Estimated by a model fitted to DFT

Cu3Au(111) on Na2O(111) (antifluorite structure) by ML-r2SCAN+rVV10 (remark: this method failed a lab check: a work of adhesion's change between two substrates) → ideal work of separation 0.61 J/m^2
dihafnium silicide (101) deposited on ZrPtGe(101) by ML-r2SCAN+rVV10 → ideal work of separation 3.55 J/m^2
iridium(100) deposited on Nb3B4(001) by ML-r2SCAN+rVV10 → ideal work of separation 5.85 J/m^2
palladium(111)/indium tantalate (−111) interface by ML-r2SCAN+rVV10 (remark: this method failed a lab check: a work of adhesion's change between two substrates) → ideal work of separation 1.26 J/m^2